ML-DFT-r2SCAN gives melt-quenched amorphous In24.8Al12.6Zn3.3O59.3 (remark: a learned potential made the glass) a static dielectric constant of 13.6.
ML-DFT-r2SCAN gives CoNb4S4 (C2/m) a plasma frequency of 1.98 eV.
ML-r²SCAN+rVV10 gives the (001) Cs9CuSb4TeSe13 surface (I4mm) a surface energy of 0.23 J/m².
ML-DFT-r2SCAN gives the diamond (111)–Mg interface an interface energy of 2.86 J/m².
ML-r²SCAN+D3 predicts that melt-quenched amorphous germanium-silicon-arsenic (11 at.% Ge, 79 at.% Si and 10 at.% As) (remark: a learned potential made the glass) has an estimated gap without tail states of 1.71 eV.
ML-DFT-r2SCAN predicts that Mn in dilute solid solution in body-centered cubic gold has a heat of solution from its element of -0.88 eV.
ML-DFT-r2SCAN gives the point defect V_N^{0} in lanthanum hafnium iridium nitride (La13Hf2IrN16) (P4/mmm) (N-rich limit) a formation energy of 0.72 eV.
ML-r²SCAN+rVV10 with HSE06 band edges predicts that a film of PdSi (011) on Ta3N5 (110) (remark: this method failed a lab check) has an electron barrier of 0.12 eV.
ML-r²SCAN+rVV10 predicts that Pm-3m LiTl(110) on Pnma LaYO3(001), fit 3 (remark: this method failed a lab check) has a work of separation of 1.25 J/m².
ML-r²SCAN+rVV10 gives amorphous Al44As10S46 (remark: a learned potential made the glass) a density of 2.85 g/cm³.
ML-HSE06 + SOC gives the Al0.125Ga0.875As0.75P0.25/In0.3125Al0.25Ga0.4375P heterojunction on GaAs(110) (remark: this method failed a lab check) a hole barrier from the first layer into the second of 0.42 eV.